{"formula": "amorphous 56SiO2-34.1CaO-9.9Al2O3 (mol%)", "xc": "ML-HSE", "remark": "a learned potential made the glass", "predicted Eg including tail states [eV]": 5.53}
{"formula": "amorphous Ge27Te38Ga35", "xc": "ML-r²SCAN+D3", "remark": "a learned potential made the glass", "predicted Eg (without band tails) [eV]": 1.32}
{"formula": "a-Sb12Ge2Te48Se38", "xc": "ML-r²SCAN+D3", "remark": "a learned potential made the glass", "predicted Eg (without band tails) [eV]": 0.99}
{"formula": "amorphous 47.1Al2O3-18.2Sc2O3-34.7MgO (mol%)", "xc": "ML-HSE", "remark": "a learned potential made the glass", "predicted Eg including tail states [eV]": 5.16}
{"formula": "a-Si0.58Sr0.2Y0.15Ti0.07O1.574N0.1", "xc": "ML-HSE", "remark": "a learned potential made the glass", "predicted Eg including tail states [eV]": 4.30}
{"formula": "a-Sb21Ge25Al19S27Se8", "xc": "ML-HSE", "remark": "a learned potential made the glass", "predicted Eg (without band tails) [eV]": 1.92}
{"formula": "amorphous La76Si24 oxide", "xc": "ML-r²SCAN", "remark": "a learned potential made the glass", "predicted Eg including tail states [eV]": 4.14}
{"formula": "a-Si0.36Ta0.36Y0.28O1.02N0.68", "xc": "ML-HSE", "remark": "a learned potential made the glass", "predicted Eg including tail states [eV]": 3.60}
{"formula": "amorphous Sb87Ti13 oxide", "xc": "ML-r²SCAN", "remark": "a learned potential made the glass", "predicted Eg including tail states [eV]": 2.46}
{"formula": "amorphous Al58Sb26Sr16 oxynitride with 37% N", "xc": "ML-r²SCAN", "remark": "a learned potential made the glass", "predicted Eg including tail states [eV]": 2.47}
{"formula": "a-Ge26Si10Se38S26", "xc": "ML-r²SCAN+D3", "remark": "a learned potential made the glass", "predicted Eg (without band tails) [eV]": 1.93}
{"formula": "a-Ge0.65Sr0.35O1.262N0.259", "xc": "ML-r²SCAN", "remark": "a learned potential made the glass", "predicted Eg including tail states [eV]": 2.95}